# Properties predicted by machine learning (not calculations)

When CH2HgN5 (P21/c) is calculated with ML-HSE06, the estimated band gap is 4.21 eV.